The following values are all machine-learning estimates of the named functional's results, rather than calculations or measurements. Some random noise has been added.

When the In(101)/ZnO(10-10) (wurtzite structure) stack with an amount of O equivalent to 1.08 ML between the layers (remark: not checked against measurements) is treated with ML-estimated r2SCAN, the relaxed film-substrate work of separation is 1.4 J/m².
In this work, the work of adhesion (energy per area to part the interface into relaxed surfaces, leaving the impurity where the energy is lower) for TiN(001) deposited over 0.58 ML of C on PtSi(011) (MnP structure) (remark: this method has passed no lab check, and failed one on pairs that react) at the ML-estimated r2SCAN+rVV10 level is 0.27 J/m2.
The ML-estimated r2SCAN number for the relaxed work of adhesion of a layer of TiN(001) on a substrate of rhenium diboride-type ReB2(11-20) with P impurities at 7.1e14 cm⁻² sandwiched between them (remark: not checked against measurements) is 0.2 J/m².
For the relaxed film-substrate work of separation of Cu(111) on HfO2(111) (baddeleyite structure) with 8.2e14 atoms/cm² of Si trapped beneath the film (remark: not checked against measurements), ML-estimated r2SCAN yields about 0.4 J/m2.
For reference, the ML-estimated r2SCAN interfacial work of separation (both surfaces relaxed, impurity retained by the one that binds it more strongly) for La(111) bonded to TiN(001) (rock salt structure) with F at 1.25 monolayer coverage in between (remark: not checked against measurements) is 0.4 J/m².
For a system consisting of the Sn(100)-on-ZrO2(210) (polar orthorhombic hafnia structure) interface carrying S impurities at 9.5e14 cm⁻² (remark: this method failed a lab check: a work of adhesion's change between two substrates), the ML-estimated r2SCAN+rVV10 separation energy per unit area (after relaxation, impurity kept on the side that minimizes the energy) is 0.7 J/m².
The ML-estimated r2SCAN work of separation (relaxed separated slabs minus the joined interface, per unit area, with the impurity on its preferred side) for TiN(001) on NiGe(210) (MnP structure) with Ti at 1/2 monolayer coverage trapped beneath the film (remark: not checked against measurements) is 2.18 J/m².
ML-estimated r2SCAN | the interface between Mo(110) and rhombohedral perovskite-type LaAlO3(10-10) containing 8.6 atoms of B per square nanometre (remark: not checked against measurements) | work of separation (relaxed separated slabs minus the joined interface, per unit area, with the impurity on its preferred side) | 0.8 J/m2
For the relaxed work of separation for the Mo(110)-on-Pd-ended PdCoO2(0001) (delafossite structure) interface carrying Zr at an areal density of 4.4 nm^-2 (remark: not checked against measurements), the ML-estimated r2SCAN value is about 2.3 J/m2.
Our ML-estimated r2SCAN estimate of the relaxed work of separation for the Ir(111)/PtCoO2(01-12) (delafossite structure) stack with N at an areal density of 4.3 nm^-2 between the layers (remark: not checked against measurements) is about 1.1 J/m2.
The predicted interfacial work of separation (both surfaces relaxed, impurity retained by the one that binds it more strongly) for an overlayer of Pd(111) on ZrO2(110) (polar orthorhombic hafnia structure) with a sheet density of 1.3e14 B atoms per cm² at the buried interface (remark: not checked against measurements), using ML-estimated r2SCAN, is about 1.4 J/m2.
ML-estimated r2SCAN+rVV10 | the Ni(111)/TaN(001) (rock salt structure) junction incorporating S impurities at 7.3e14 cm⁻² (remark: this method has passed no lab check, and failed one on pairs that react) | relaxed work of separation (impurity left on the energetically preferred surface) | 1.8 J/m2
In this work, the relaxed work of adhesion for the Sb(0001)/ζ-Fe2N-type W2C(111) boundary decorated with S at 0.70 monolayer coverage (remark: this method has passed no lab check, and failed one on pairs that react) at the ML-estimated r2SCAN+rVV10 level is 0.3 J/m2.
Evaluating the relaxed work of separation for an interface holding Mn at 8.4 atoms per nm² between Hf(0001) and Hf-ended aluminium diboride-type HfB2(0001) (remark: this method has passed no lab check, and failed one on pairs that react) with ML-estimated r2SCAN+rVV10 gives about 4.2 J/m2.
The table lists the ML-estimated r2SCAN+rVV10 relaxed separation work for the Rh(001)/ScPO4(100) (zircon structure) junction incorporating O at an areal density of 7.9 nm^-2 (remark: this method failed a lab check: a work of adhesion's change between two substrates) as about 0.6 J/m².
With exchange and correlation described by ML-estimated r2SCAN+rVV10, the interfacial work of separation (both surfaces relaxed, impurity retained by the one that binds it more strongly) for the Ni(111)/rock salt-type VN(110) stack with O at a dose of 1.2e15 cm^-2 between the layers (remark: this method has passed no lab check, and failed one on pairs that react) is about 1.1 J/m2.
For a film of NiAl(110) on antifluorite-type Li2O(110) with F at a dose of 6.8e14 cm^-2 at the interface (remark: this method failed a lab check: a work of adhesion's change between two substrates), the work of adhesion (energy per area to part the interface into relaxed surfaces, leaving the impurity where the energy is lower) expected from ML-estimated r2SCAN+rVV10 is 1.60 J/m2.
For V(110) bonded to lithium niobate-type LiTaO3(10-10) with 0.45 ML of C in between (remark: not checked against measurements), the work of separation expected from ML-estimated r2SCAN is about 1.05 J/m2.
